Estimated by a model fitted to DFT

estimated r2SCAN+rVV10 predicts that P4/mbm Mo3B2(100) on R-3m Sb(0001) has a work of separation (WoS) of 2.5 J/m^2.
estimated r2SCAN+rVV10 gives ScPt₃(100) (Pm-3m) deposited on NaYS₂(0001) (R-3m) (remark: this method failed a lab check: work of separation) a work of separation (WoS) of 0.54 J/m^2.
estimated r2SCAN+rVV10 gives Pt₂Ge(10-10) (P-62m) deposited on CaMg₂As₂(10-11) (P-3m1) (remark: this method failed a lab check: work of separation) a work of separation (WoS) of 1.72 J/m^2.
estimated r2SCAN+rVV10 predicts that P63/mmc BaAgP(10-10) on F-43m ZnTe(100) has a work of separation (WoS) of 0.98 J/m^2.